# Approximate values from a learned model for real and hypothetical materials (not simulated directly)

We ran ML-r2SCAN with HSE06 band edges on a V_Ti center in orthorhombic Pb2TiO4 (No. 62) (remark: further charges may be stable) and found that its transition level ε(0/+1) measured from the VBM is 0.93 eV.
When an I_Se center in tetragonal ordered Sr0.5Ca0.5Se (No. 129) is calculated with ML-HSE (remark: further charges may be stable), the transition level ε(0/+1) measured from the VBM is 2.96 eV.
When a H_i center in cubic ordered Hg0.25Cd0.75S (No. 215) is calculated with ML-HSE (remark: further charges may be stable), the transition level ε(0/+1) measured from the VBM is 1.66 eV.
We ran ML-DD-RSH-CAM on a V_Te center in tetragonal ordered Ac3Al0.5Ga0.5Te6 (No. 82) (remark: further charges may be stable) and found that its transition level ε(0/+1) measured from the VBM is 1.33 eV.
We ran ML-DD-RSH-CAM on an Er_Ba center in monoclinic BaSc2Si3O10 (No. 11) (remark: further charges may be stable; 4f levels left out) and found that its transition level ε(0/+1) measured from the VBM is 6.84 eV.
When a V_P center in triclinic K3LiMgP14 (No. 1) is calculated with ML-HSE (remark: further charges may be stable), the transition level ε(0/+1) measured from the VBM is 1.30 eV.
When a Cl_O center in monoclinic Ca4Ta2O9 (No. 14) is calculated with ML-r2SCAN with HSE06 band edges (remark: further charges may be stable), the transition level ε(0/+1) measured from the VBM is 4.97 eV.
When a F_i center in monoclinic Bi(OH)2F (No. 11) is calculated with ML-HSE (remark: further charges may be stable), the transition level ε(0/+1) measured from the VBM is 0.88 eV.
We ran ML-HSE on Mo on As's site in Cd3(AsO4)2 (P21/c) (remark: further charges may be stable) and found that its transition level ε(0/+1) measured from the VBM is 3.49 eV.
We ran ML-r2SCAN with HSE06 band edges on a Ga_i center in orthorhombic ZnGaPS (No. 25) (remark: further charges may be stable) and found that its transition level ε(0/+1) measured from the VBM is 2.14 eV.
We ran ML-DD-RSH-CAM on Mg on Fe's site in FeV3O9 (C2/c) (remark: further charges may be stable) and found that its transition level ε(0/+1) measured from the VBM is 1.33 eV.
We ran ML-r2SCAN with HSE06 band edges on a N_O center in orthorhombic arsenic(V) oxide (remark: further charges may be stable) and found that its transition level ε(0/+1) measured from the VBM is 0.61 eV.
We ran ML-DD-RSH-CAM on a F_Se center in cubic magnesium selenide (MgSe) (No. 225) (remark: further charges may be stable) and found that its transition level ε(0/+1) measured from the VBM is 3.01 eV.
When interstitial Zn in CdZn4S5 (P3m1) is calculated with ML-HSE (remark: further charges may be stable), the transition level ε(0/+1) measured from the VBM is 1.97 eV.
When S on N's site in GaAl3N4 (Cm) is calculated with ML-HSE (remark: further charges may be stable), the transition level ε(0/+1) measured from the VBM is 4.73 eV.
We ran ML-r2SCAN with HSE06 band edges on a C_O center in cubic lanthanum hafnium oxide (La2Hf2O7) (No. 227) (remark: further charges may be stable) and found that its transition level ε(0/+1) measured from the VBM is 3.08 eV.
When Mo on Nb's site in Ba3MgNb2O9 (P-3m1) is calculated with ML-r2SCAN with HSE06 band edges (remark: further charges may be stable), the transition level ε(0/+1) measured from the VBM is 3.31 eV.
When a H_i center in trigonal TlPt2Se3 (No. 164) is calculated with ML-r2SCAN with HSE06 band edges (remark: further charges may be stable), the transition level ε(0/+1) measured from the VBM is 0.63 eV.
When a Cr_Cu center in orthorhombic NaCuTiS3 (No. 62) is calculated with ML-HSE (remark: further charges may be stable), the transition level ε(0/+1) measured from the VBM is 0.58 eV.
We ran ML-DD-RSH-CAM on an O_i center in monoclinic magnesium orthoarsenate (Mg3(AsO4)2) (No. 14) (remark: further charges may be stable) and found that its transition level ε(0/+1) measured from the VBM is 3.10 eV.
We ran ML-r2SCAN+rVV10 with HSE06 band edges on a La_Hg center in monoclinic ZnHg7Te7O (No. 8) (remark: further charges may be stable) and found that its transition level ε(0/+1) measured from the VBM is 0.35 eV.
When a Cl_S center in orthorhombic SiSeS (No. 65) is calculated with ML-HSE (remark: further charges may be stable), the transition level ε(0/+1) measured from the VBM is 1.63 eV.
We ran ML-HSE on a H_i center in cubic Cu3NbTe4 (No. 215) (remark: further charges may be stable) and found that its transition level ε(0/+1) measured from the VBM is 0.58 eV.
When a Te_Al center in tetragonal Al2GeTe (No. 122) is calculated with ML-DD-RSH-CAM (remark: further charges may be stable), the transition level ε(0/+1) measured from the VBM is 0.33 eV.
When a V_Hf center in monoclinic Sr2Hf7O16 (No. 8) is calculated with ML-HSE (remark: further charges may be stable), the transition level ε(0/+1) measured from the VBM is 1.03 eV.
We ran ML-r2SCAN with HSE06 band edges on a Mo_Nb center in cubic copper niobium sulfide (Cu3NbS4) (No. 215) (remark: further charges may be stable) and found that its transition level ε(0/+1) measured from the VBM is 1.56 eV.
We ran ML-HSE on a Dy_Na center in orthorhombic KNaTe (No. 62) (remark: further charges may be stable; 4f levels left out) and found that its transition level ε(0/+1) measured from the VBM is 2.88 eV.
When a Se_Ge center in tetragonal CuAlGeSe4 (No. 82) is calculated with ML-HSE (remark: further charges may be stable), the transition level ε(0/+1) measured from the VBM is 0.39 eV.
When a Te_As center in cubic ordered In0.75Ga0.25As (No. 215) is calculated with ML-HSE (remark: further charges may be stable), the transition level ε(0/+1) measured from the VBM is 0.60 eV.
We ran ML-DD-RSH-CAM on a V_P center in orthorhombic K12Ba3Al4P10 (No. 57) (remark: further charges may be stable) and found that its transition level ε(0/+1) measured from the VBM is 1.92 eV.
We ran ML-HSE on a Cl_Se center in triclinic TeSe (No. 1) (remark: further charges may be stable) and found that its transition level ε(0/+1) measured from the VBM is 0.75 eV.
When a Tm_Ca center in dmitryivanovite (monocalcium aluminate) is calculated with ML-r2SCAN with HSE06 band edges (remark: further charges may be stable; 4f levels left out), the transition level ε(0/+1) measured from the VBM is 5.99 eV.